Machine-learning estimates, not calculations

Q: What does ML-hybrid DFT (HSE06) give for a Co interstitial defect complexed with W-site Al (Co_i–Al_W) in 2H-tungsten(IV) sulfide (space group P6_3/mmc, #194) (remark: shallow levels aren't counted)?
A: The trap level E_t − E_v (-/0) is 0.09 eV.